Properties predicted by machine learning for real and hypothetical materials (not first-principles results)

Q: What does ML-r2SCAN+rVV10 give for amorphous Ti40Si26S18Ge16 oxide (remark: a learned potential made the glass)?
A: The E<sub>form</sub> is -2.70 eV per atom.

Q: What does ML-r2SCAN+rVV10 give for melt-quenched amorphous Si-Zr-O (cation ratio Si:Zr = 96:4) (remark: a learned potential made the glass)?
A: The E<sub>form</sub> is -3.00 eV per atom.